Estimates, from a fitted model

Table. ML-estimated melting temperature [K].
NaC8 is 1735
Cd3MgBr2Cl6 is 799
CaC (calcium monocarbide) is 1629
CaW0.5In1.5 is 1282
Pb2Ce3Se2 [R-3m, No. 166] is 1681
Ba2Cl2O is 1328
NdI3Cl6 is 489
YGe3 is 1240
AgAsP2Se6 [P-31c, No. 163] is 751
Cu3Pt0.8901Zn0.0989N is 1250
Zn2Se is 1117
I3BF6 is 373
TbPt2Al3 is 1979
Ca1.704Sr0.02H2.447Cl is 1150
Rb3GdCl6 is 1025
Cd0.02Mg1.98Au is 1044